# Output of a DFT surrogate (not calculations)

* glassy Ti₀.₇₅Mg₀.₁₅Ge₀.₁O₁.₈₅: ML-r2SCAN+rVV10 (remark: a learned potential made the glass) ΔEf -3.11 eV atom⁻¹
* mullite-type Bi₂Fe₂Ga₂O₉, (1 0 0) facet, from the bulk band edges: ML-r2SCAN+U IP 4.92 eV
* SrGa₄O₇ (C2/c, No. 15), strontium vacancy hopping, ion charge: 2, path: the easiest: ML-r2SCAN on a learned potential's paths activation barrier for hopping 3.54 eV
* TaP3Cl9 (P-1): ML-r2SCAN+U estimated Eg 1.73 eV